amorphous Hf79Ti21 oxide was studied in ML-r2SCAN+rVV10 (remark: a learned potential made the glass), where its formation energy equals -3.65 eV/atom. amorphous In12Ge30Se44Te14 was studied in ML-r2SCAN+rVV10 (remark: a learned potential made the glass), where its formation energy equals -0.21 eV/atom.